Machine-learning estimates for possibly hypothetical materials:

a-SiAsTe (atomic ratio Si:As:Te = 24:26:50); ML-r2SCAN+D3 (remark: a learned potential made the glass); formation energy: 0.1 eV/atom
a-Si29.7Ta4.3Y2.2O44.7N19.2; ML-r²SCAN (remark: a learned potential made the glass); formation energy: -2.3 eV/atom
a-GeAsTeSe (atomic ratio Ge:As:Te:Se = 6:12:46:36); ML-r2SCAN+D3 (remark: a learned potential made the glass); formation energy: 0.0 eV/atom
a-SiAsSe (atomic ratio Si:As:Se = 25:9:66); ML-r2SCAN+D3 (remark: a learned potential made the glass); formation energy: -0.3 eV/atom
a-La21.7Y10.9Si6.2O61.2; ML-r²SCAN (remark: a learned potential made the glass); formation energy: -3.5 eV/atom
amorphous Ge51Si5Se22S22; ML-r2SCAN+D3 (remark: a learned potential made the glass); formation energy: -0.1 eV/atom
a-GaSbSe (atomic ratio Ga:Sb:Se = 8:23:69); ML-r2SCAN+D3 (remark: a learned potential made the glass); formation energy: -0.2 eV/atom
amorphous Ge38Sb8As54; ML-r2SCAN+D3 (remark: a learned potential made the glass); formation energy: 0.0 eV/atom
a-Si9Ti8.6Ta8.3Y7.3O66.8; ML-r²SCAN (remark: a learned potential made the glass); formation energy: -3.1 eV/atom
a-SiSbTeSeS (atomic ratio Si:Sb:Te:Se:S = 15:10:47:6:22); ML-r2SCAN+D3 (remark: a learned potential made the glass); formation energy: -0.2 eV/atom
a-Si25.5Y5.9Ta1.7Sr1.4O65.5; ML-r²SCAN (remark: a learned potential made the glass); formation energy: -3.1 eV/atom
amorphous Ge68Al32 oxynitride with 7% N; ML-r²SCAN (remark: a learned potential made the glass); formation energy: -2.3 eV/atom
a-SbTeS (atomic ratio Sb:Te:S = 15:34:51); ML-r2SCAN+D3 (remark: a learned potential made the glass); formation energy: 0.0 eV/atom
amorphous Al54Mg21Si14Ti11 oxide; ML-r²SCAN (remark: a learned potential made the glass); formation energy: -3.1 eV/atom
a-Y29.4Si10.9O47.1N12.5; ML-r²SCAN (remark: a learned potential made the glass); formation energy: -3.1 eV/atom
amorphous Si55Al27Mg18 oxide; ML-r²SCAN (remark: a learned potential made the glass); formation energy: -3.0 eV/atom
amorphous Al93La7 oxynitride with 27% N; ML-r²SCAN (remark: a learned potential made the glass); formation energy: -2.6 eV/atom
a-Si32.5Y1O66.5; ML-r²SCAN (remark: a learned potential made the glass); formation energy: -2.9 eV/atom
a-GaGeSe (atomic ratio Ga:Ge:Se = 10:36:54); ML-r2SCAN+D3 (remark: a learned potential made the glass); formation energy: -0.2 eV/atom
a-Si15.5Al13.7Y7.7O63.1; ML-r²SCAN (remark: a learned potential made the glass); formation energy: -3.2 eV/atom
a-GeTeS (atomic ratio Ge:Te:S = 49:37:14); ML-r2SCAN+D3 (remark: a learned potential made the glass); formation energy: 0.0 eV/atom
a-Si30.1La6.5Sc1.5O41.5N20.4; ML-r²SCAN (remark: a learned potential made the glass); formation energy: -2.4 eV/atom
a-AsTeS (atomic ratio As:Te:S = 21:8:71); ML-r2SCAN+D3 (remark: a learned potential made the glass); formation energy: 0.0 eV/atom
a-Al11.9Si11.5La8.3Ta4.3O64; ML-r²SCAN (remark: a learned potential made the glass); formation energy: -3.2 eV/atom
a-SiAsTeSe (atomic ratio Si:As:Te:Se = 11:24:47:18); ML-r2SCAN+D3 (remark: a learned potential made the glass); formation energy: 0.0 eV/atom
a-GaAsSe3; ML-r2SCAN+D3 (remark: a learned potential made the glass); formation energy: -0.3 eV/atom
a-Si22.9Al9.1Y4.4O59.2N4.5; ML-r²SCAN (remark: a learned potential made the glass); formation energy: -2.9 eV/atom
amorphous Si58Al42 oxynitride with 11% N; ML-r²SCAN (remark: a learned potential made the glass); formation energy: -2.7 eV/atom
52.7SrO·37.4SiO$_2$·9.9La$_2$O$_3$ glass; ML-r²SCAN (remark: a learned potential made the glass); formation energy: -3.3 eV/atom
amorphous Ge19As8Se73; ML-r2SCAN+D3 (remark: a learned potential made the glass); formation energy: -0.1 eV/atom
amorphous Si97La3 oxynitride with 16% N; ML-r²SCAN (remark: a learned potential made the glass); formation energy: -2.6 eV/atom
a-La26.1Ta5.9Si4.8O63.3; ML-r²SCAN (remark: a learned potential made the glass); formation energy: -3.4 eV/atom